Machine-learning estimates, not calculations

Formula	Symmetry	Case	Functional	Eb for C_Al (q = 0) + Crᵢ (q = +1) -> (C_Al-Crᵢ) (q = +1) (energy cost of separating the pair) [eV]
theta-Al2O3	C2/m	C on Al's site next to interstitial Cr	surrogate DFT-HSE06	2.32